Surrogate-model predictions for materials that may not exist:

In2 Ni4 Pd1 Sc2 Ta2 in No. 225 by ML-r²SCAN → average linear thermal expansivity at T = 300 K 10.0 ppm/°C
Ag3 Fe1 in No. 65 by ML-r²SCAN → average linear thermal expansivity at T = 300 K 19.0 ppm/°C
Al1 As2 Te2 Y3 in No. 205 by ML-r²SCAN → average linear thermal expansivity at T = 300 K 10.6 ppm/°C
H6 K1 Rh1 Zn1 in No. 149 by ML-r2SCAN, quasi-harmonic to first order → mean linear thermal expansion coefficient at 300 K from r2SCAN 21.4 ppm/°C